Surrogate-model predictions

ML-r2SCAN+rVV10 gives CuAu(110)/Cr(100) a work of interfacial separation of 2.99 J m-2.
ML-r2SCAN+rVV10 gives AlInN2(110) [wurtzite (10-10)]/rhombohedral MoS2(0001) a work of interfacial separation of 0.66 J m-2.
ML-r2SCAN+rVV10 gives VN(100)/RbN3(112) (remark: this method failed a lab check: work of separation) a work of interfacial separation of 0.63 J m-2.
ML-r2SCAN+rVV10 gives Na(100)/TaNi2(001) a work of interfacial separation of 1.8 J m-2.
ML-r2SCAN+rVV10 predicts that P63/mmc Sm(0001) on P63/mmc MnTe(0001) (remark: this method failed a lab check: work of separation) has a work of interfacial separation of 1.38 J m-2.
ML-r2SCAN+rVV10 predicts that the Pd(111)/NiSi(011) interface (remark: this method has passed no lab check, and failed one on pairs that react) has a work of separation (WoS) of 4.1 J m-2.
ML-r2SCAN+rVV10 gives Ta3Al2C(100)/Pt2Ge3(201) a work of interfacial separation of 3.35 J m-2.
ML-r2SCAN+rVV10 gives Pd3Te2(110)/Mn2Au(001) a work of interfacial separation of 2.7 J m-2.
ML-r2SCAN+rVV10 predicts that FeNi(001)/GeAsSe(001) (remark: this method failed a lab check: work of separation) has a work of interfacial separation of 1.64 J m-2.
ML-r2SCAN+rVV10 gives CuBSe2(101)/ZnF2(100) a work of interfacial separation of 0.41 J m-2.
ML-r2SCAN+rVV10 gives Ca4As2O(001)/CrBr3(0001) a work of interfacial separation of 0.35 J m-2.
ML-r2SCAN+rVV10 predicts that Pt2Si(100)/TaB2(0001) has a work of interfacial separation of 4.38 J m-2.
ML-r2SCAN+rVV10 predicts that PrH2(110)/PtSi(100) has a work of interfacial separation of 2.1 J m-2.
ML-r2SCAN+rVV10 predicts that Cu2GeS3(010)/Cu2ZnGeS4(110) has a work of interfacial separation of 0.83 J m-2.
ML-r2SCAN+rVV10 gives RbLuSe2(0001)/Rb2SnCl6(111) a work of interfacial separation of 0.25 J m-2.
ML-r2SCAN+rVV10 predicts that the Ag(001)/ZnO(11−20) interface (remark: this method failed a lab check: a work of adhesion's change between two substrates) has a work of separation (WoS) of 1.04 J m-2.
ML-r2SCAN+rVV10 gives NbP(101)/ThNi2(10-11) a work of interfacial separation of 3.64 J m-2.
ML-r2SCAN+rVV10 gives LuMg(111)/YB6(111) a work of interfacial separation of 2.06 J m-2.
ML-r2SCAN+rVV10 gives P6/mmm YCu5(10-10) on P42/mnm IrO2(100) a work of interfacial separation of 4.26 J m-2.
ML-r2SCAN+rVV10 gives Ba2MgWO6(110)/ThO2(110) a work of interfacial separation of 1.12 J m-2.
ML-r2SCAN+rVV10 predicts that Mo(111)/Sr2NI(10-14) (remark: this method failed a lab check: work of separation) has a work of interfacial separation of 1.65 J m-2.
ML-r2SCAN+rVV10 predicts that the Os(0001)/YPO4(100) interface (remark: this method failed a lab check: a work of adhesion's change between two substrates) has a work of separation (WoS) of 0.85 J m-2.
ML-r2SCAN+rVV10 predicts that Ni2Si(101)/Pd(100) has a work of interfacial separation of 4.17 J m-2.
ML-r2SCAN+rVV10 predicts that R-3m NaRhO2(0001) on R-3m B6P(0001) has a work of interfacial separation of 0.93 J m-2.